Compound, Symmetry, System, Functional, Vacuum work function [eV]
Na2Hf6P3Se6, P-31m, (0001) surface, ML-r2SCAN+rVV10, 1.68
Y2Te2IrOsPb16, "Fm-3m, No. 225", (111)-oriented surface, ML-r²SCAN, 3.90